Values estimated by a neural network for materials that may not exist.

formula & symmetry & system & method & remark & result \\
\hline
Ga$_{0.8125}$In$_{0.1875}$As/Ge on In$_{0.125}$Ga$_{0.875}$As(001) & - & - & ML-HSE06 + SOC & this method failed a lab check & conduction band discontinuity ΔE$_c$ (positive if higher in the second layer) 0.14 eV \\
Fm-3m VH2(111) on Pm-3m CsPbF3(110) & - & - & ML-r2SCAN+rVV10 with HSE06 band edges & this method failed a lab check & n-type SBH 1.18 eV \\
double perovskite LiLa$_2$TaO$_6$ & - & T/K = 300 & ML-DFT (r2SCAN) & - & monoisotopic lattice thermal conductivity 2.12 W/(m K) \\
Hf(0001)–Nb$_2$C(01−11) interface & - & - & ML-r2SCAN+rVV10 & this method failed a lab check & interfacial cleavage energy 4.18 J m⁻² \\
Zr$_3$Al$_2$V$_3$B$_2$ (110) surface & No. 217 & - & ML-DFT (r2SCAN) & - & work function φ 3.74 eV \\
PdZn$_2$ & No. 15 & - & ML-DFT (r2SCAN) & - & average linear thermal expansivity at T = 300 K 16.6 ×10⁻⁶ K⁻¹ \\
Sc$_2$Ti$_3$S$_9$ & No. 166 & - & ML-DFT (r2SCAN) & - & electronic contribution to the dielectric constant from r2SCAN 11.8 \\
amorphous SiO2/HfO2 with an oxide layer of 50% Ac and 50% Nb, at 3.6×10¹⁴ cations/cm² & - & - & ML-DFT (r2SCAN) & a learned potential made the glass; this method failed a lab check; the HfO2 is largely crystalline & ΔVt -0.388 V \\
BaMg$_2$P$_4$ & No. 70 & single Ba ↔ Mg site swap, charge: 0 & ML-DFT (r2SCAN) & - & E$_f$ (close antisite pair) 2.57 eV \\
Hf$_2$Se$_5$ & No. 11 & Hf vacancy & ML-r2SCAN with HSE06 band edges & further charges may be stable & acceptor ionization energy (0/-1) 0.38 eV \\
GdScS$_3$ & No. 62 & - & ML-hybrid DFT (HSE06) & without LO-TO splitting & highest-frequency Γ mode without LO–TO splitting 370 cm⁻¹ \\
Zr$_3$Ga & No. 86 & neutral Ga vacancy, gallium chemical potential at its upper limit & ML-DFT (r2SCAN) & - & defect formation energy 3.25 eV \\
Cs$_2$S(001)/SiO$_2$(110) (I-42d) heterojunction & - & - & ML-r2SCAN+rVV10 with HSE06 band edges & - & valence band discontinuity ΔE$_v$ (positive if higher in the film) 5.24 eV \\
C$_4$H$_6$Cl$_2$N$_2$OTi & No. 2 & - & ML-r2SCAN+rVV10 & - & m$_h$* 5.5 m0 \\
Sr$_2$BeO$_3$ & No. 71 & - & ML-DFT (r2SCAN) & - & shear modulus 55 GPa \\
Se$_5$P (010) surface & No. 13 & - & ML-r2SCAN+rVV10 & - & γ$_{surf}$ 0.17 J m⁻² \\
Bi$_{0.5}$La$_{0.5}$ScO$_3$/Sr$_{0.5}$Ba$_{0.5}$TiO$_3$ on SrTiO$_3$(001) & - & - & an ML model of a dielectric-dependent hybrid + SOC & this method failed a lab check & conduction band discontinuity ΔE$_c$ (positive if higher in the second layer) -1.22 eV \\
amorphous Na$_{0.74}$La$_{0.2}$Zr$_{0.06}$O$_{0.412}$N$_{0.252}$ & - & - & ML-r2SCAN+rVV10 & a learned potential made the glass & volumetric mass density 3.82 g/cm³ \\
NiCu$_3$ (01-18) surface & No. 166 & - & ML-DFT (r2SCAN) & - & γ$_{surf}$ 1.84 J m⁻² \\
Ba$_4$Zn$_2$In$_6$Pd$_3$Au$_4$ & No. 189 & - & ML-DFT (r2SCAN) & - & shear modulus 17.6 GPa \\
Li$_4$HgAs$_2$ & No. 166 & - & ML-r2SCAN+rVV10 & - & m$_h$* 0.64 m0 \\
WIn$_3$Al$_8$Sb$_{12}$ & No. 1 & - & ML-r2SCAN+rVV10 & - & predicted E$_g$ 0.11 eV \\
BeGa$_2$GeP$_4$ & No. 1 & - & ML-r2SCAN+rVV10 & - & formation energy -0.40 eV atom⁻¹ \\
Ga$_3$Si$_2$O$_8$ (100) surface & No. 14 & from the bulk band edges & ML-hybrid DFT (HSE06) & - & ionisation energy 7.75 eV \\